an ML model of a dielectric-dependent hybrid + spin-orbit coupling predicts that the β-AlIn$_{0.5}$Ga$_{0.5}$O$_{3}$–β-(Al$_{0.75}$In$_{0.25}$)$_{2}$O$_{3}$ heterointerface, strained to β-AlIn$_{0.25}$Ga$_{0.75}$O$_{3}$ (010) (remark: this method failed a lab check) has a CBM of β-Al$_{1.5}$In$_{0.5}$O$_{3}$ relative to β-AlIn$_{0.5}$Ga$_{0.5}$O$_{3}$ of 0.82 eV.
an ML model of a dielectric-dependent hybrid + spin-orbit coupling predicts that the β-(Al$_{0.375}$Ga$_{0.625}$)$_{2}$O$_{3}$–β-(Al$_{0.75}$Ga$_{0.25}$)$_{2}$O$_{3}$ heterointerface, strained to β-Ga$_{2}$O$_{3}$ (010) (remark: this method failed a lab check) has a CBM of β-Al$_{1.5}$Ga$_{0.5}$O$_{3}$ relative to β-Al$_{0.75}$Ga$_{1.25}$O$_{3}$ of 0.69 eV.
an ML model of a dielectric-dependent hybrid + spin-orbit coupling predicts that the β-(Al$_{0.375}$Ga$_{0.625}$)$_{2}$O$_{3}$–β-(In$_{0.125}$Ga$_{0.875}$)$_{2}$O$_{3}$ heterointerface, strained to β-Al$_{0.75}$In$_{0.5}$Ga$_{0.75}$O$_{3}$ (010) (remark: this method failed a lab check) has a CBM of β-In$_{0.25}$Ga$_{1.75}$O$_{3}$ relative to β-Al$_{0.75}$Ga$_{1.25}$O$_{3}$ of -0.91 eV.
an ML model of a dielectric-dependent hybrid + spin-orbit coupling predicts that the SrGeO$_{3}$–Ba$_{0.5}$Ca$_{0.5}$SnO$_{3}$ heterointerface, strained to KTaO$_{3}$ (001) (remark: this method failed a lab check) has a CBM of Ba$_{0.5}$Ca$_{0.5}$SnO$_{3}$ relative to SrGeO$_{3}$ of 1.41 eV.
an ML model of a dielectric-dependent hybrid + spin-orbit coupling predicts that the SrZr$_{0.75}$Sn$_{0.25}$O$_{3}$–LaScO$_{3}$ heterointerface, strained to AgTa$_{0.5}$Nb$_{0.5}$O$_{3}$ (001) (remark: this method failed a lab check) has a CBM of LaScO$_{3}$ relative to SrZr$_{0.75}$Sn$_{0.25}$O$_{3}$ of 0.49 eV.
an ML model of a dielectric-dependent hybrid + spin-orbit coupling predicts that K0.5Ag0.5Nb0.5Sb0.5O3/PbTiO3 on Ba0.5Pb0.5TiO3(001) (remark: this method failed a lab check) has a CBM of PbTiO$_{3}$ relative to K$_{0.5}$Ag$_{0.5}$Nb$_{0.5}$Sb$_{0.5}$O$_{3}$ of -0.67 eV.
an ML model of a dielectric-dependent hybrid + spin-orbit coupling predicts that Sr0.5Pb0.5Zr0.25Ti0.75O3/SrHf0.25Ti0.75O3 on LaLuO3(001) (remark: this method failed a lab check) has a CBM of SrHf$_{0.25}$Ti$_{0.75}$O$_{3}$ relative to Sr$_{0.5}$Pb$_{0.5}$Zr$_{0.25}$Ti$_{0.75}$O$_{3}$ of 0.09 eV.
an ML model of a dielectric-dependent hybrid + spin-orbit coupling gives β-Al0.5Ga1.5O3/β-Al0.75In0.5Ga0.75O3 on β-Al0.5Ga1.5O3(−201) (remark: this method failed a lab check) a CBM of β-Al$_{0.75}$In$_{0.5}$Ga$_{0.75}$O$_{3}$ relative to β-Al$_{0.5}$Ga$_{1.5}$O$_{3}$ of -0.21 eV.
an ML model of a dielectric-dependent hybrid + spin-orbit coupling predicts that the Ba$_{0.5}$Sr$_{0.5}$HfO$_{3}$–YLuO$_{3}$ heterointerface, strained to BaHf$_{0.75}$Ti$_{0.25}$O$_{3}$ (001) (remark: this method failed a lab check) has a CBM of YLuO$_{3}$ relative to Ba$_{0.5}$Sr$_{0.5}$HfO$_{3}$ of 1.04 eV.
an ML model of a dielectric-dependent hybrid + spin-orbit coupling gives La0.5Y0.5ScO3/YGaO3 on NdScO3(001) (remark: this method failed a lab check) a CBM of YGaO$_{3}$ relative to La$_{0.5}$Y$_{0.5}$ScO$_{3}$ of -0.75 eV.
an ML model of a dielectric-dependent hybrid + spin-orbit coupling predicts that the BaHf$_{0.75}$Ge$_{0.25}$O$_{3}$–BiLuO$_{3}$ heterointerface, strained to KNbO$_{3}$ (001) (remark: this method failed a lab check) has a CBM of BiLuO$_{3}$ relative to BaHf$_{0.75}$Ge$_{0.25}$O$_{3}$ of -0.93 eV.
an ML model of a dielectric-dependent hybrid + spin-orbit coupling gives the LaLuO$_{3}$–PbHf$_{0.75}$Sn$_{0.25}$O$_{3}$ heterointerface, strained to SrSnO$_{3}$ (001) (remark: this method failed a lab check) a CBM of PbHf$_{0.75}$Sn$_{0.25}$O$_{3}$ relative to LaLuO$_{3}$ of -3.03 eV.
an ML model of a dielectric-dependent hybrid + spin-orbit coupling gives the PbZr$_{0.75}$Sn$_{0.25}$O$_{3}$–YInO$_{3}$ heterointerface, strained to YInO$_{3}$ (001) (remark: this method failed a lab check) a CBM of YInO$_{3}$ relative to PbZr$_{0.75}$Sn$_{0.25}$O$_{3}$ of 1.06 eV.
an ML model of a dielectric-dependent hybrid + spin-orbit coupling predicts that La0.5Bi0.5Sc0.5Y0.5O3/KTa0.75Sb0.25O3 on LaScO3(001) (remark: this method failed a lab check) has a CBM of KTa$_{0.75}$Sb$_{0.25}$O$_{3}$ relative to La$_{0.5}$Bi$_{0.5}$Sc$_{0.5}$Y$_{0.5}$O$_{3}$ of -1.08 eV.
an ML model of a dielectric-dependent hybrid + spin-orbit coupling gives β-Ga2O3/β-Al0.25Ga1.75O3 on β-Al0.75In0.25GaO3(−201) (remark: this method failed a lab check) a CBM of β-Al$_{0.25}$Ga$_{1.75}$O$_{3}$ relative to β-Ga$_{2}$O$_{3}$ of 0.17 eV.
an ML model of a dielectric-dependent hybrid + spin-orbit coupling gives the LaAl$_{0.25}$Y$_{0.75}$O$_{3}$–YScO$_{3}$ heterointerface, strained to SrTiO$_{3}$ (001) (remark: this method failed a lab check) a CBM of YScO$_{3}$ relative to LaAl$_{0.25}$Y$_{0.75}$O$_{3}$ of 0.03 eV.
an ML model of a dielectric-dependent hybrid + spin-orbit coupling gives the La$_{0.5}$Y$_{0.5}$ScO$_{3}$–Ba$_{0.5}$Pb$_{0.5}$SnO$_{3}$ heterointerface, strained to LaScO$_{3}$ (001) (remark: this method failed a lab check) a CBM of Ba$_{0.5}$Pb$_{0.5}$SnO$_{3}$ relative to La$_{0.5}$Y$_{0.5}$ScO$_{3}$ of -3.07 eV.
an ML model of a dielectric-dependent hybrid + spin-orbit coupling predicts that the K$_{0.5}$Na$_{0.5}$TaO$_{3}$–K$_{0.5}$Ag$_{0.5}$TaO$_{3}$ heterointerface, strained to AgTaO$_{3}$ (001) (remark: this method failed a lab check) has a CBM of K$_{0.5}$Ag$_{0.5}$TaO$_{3}$ relative to K$_{0.5}$Na$_{0.5}$TaO$_{3}$ of -0.04 eV.
an ML model of a dielectric-dependent hybrid + spin-orbit coupling gives the PbTiO$_{3}$–KNbO$_{3}$ heterointerface, strained to BaHf$_{0.25}$Ti$_{0.75}$O$_{3}$ (001) (remark: this method failed a lab check) a CBM of KNbO$_{3}$ relative to PbTiO$_{3}$ of -0.42 eV.
an ML model of a dielectric-dependent hybrid + spin-orbit coupling predicts that the PbTiO$_{3}$–Ba$_{0.5}$Pb$_{0.5}$HfO$_{3}$ heterointerface, strained to BaSn$_{0.5}$Ge$_{0.5}$O$_{3}$ (001) (remark: this method failed a lab check) has a CBM of Ba$_{0.5}$Pb$_{0.5}$HfO$_{3}$ relative to PbTiO$_{3}$ of 1.23 eV.
an ML model of a dielectric-dependent hybrid + spin-orbit coupling predicts that the YAl$_{0.25}$Lu$_{0.75}$O$_{3}$–SrTiO$_{3}$ heterointerface, strained to SrTiO$_{3}$ (001) (remark: this method failed a lab check) has a CBM of SrTiO$_{3}$ relative to YAl$_{0.25}$Lu$_{0.75}$O$_{3}$ of -3.10 eV.
an ML model of a dielectric-dependent hybrid + spin-orbit coupling gives the PbGeO$_{3}$–BiGaO$_{3}$ heterointerface, strained to CaTiO$_{3}$ (001) (remark: this method failed a lab check) a CBM of BiGaO$_{3}$ relative to PbGeO$_{3}$ of 2.61 eV.
an ML model of a dielectric-dependent hybrid + spin-orbit coupling gives β-AlIn0.5Ga0.5O3/β-Al0.5In0.5GaO3 on β-AlIn0.25Ga0.75O3(010) (remark: this method failed a lab check) a CBM of β-Al$_{0.5}$In$_{0.5}$GaO$_{3}$ relative to β-AlIn$_{0.5}$Ga$_{0.5}$O$_{3}$ of -0.14 eV.
an ML model of a dielectric-dependent hybrid + spin-orbit coupling predicts that the NaSbO$_{3}$–Sr$_{0.5}$Pb$_{0.5}$SnO$_{3}$ heterointerface, strained to BiSc$_{0.75}$In$_{0.25}$O$_{3}$ (001) (remark: this method failed a lab check) has a CBM of Sr$_{0.5}$Pb$_{0.5}$SnO$_{3}$ relative to NaSbO$_{3}$ of 1.58 eV.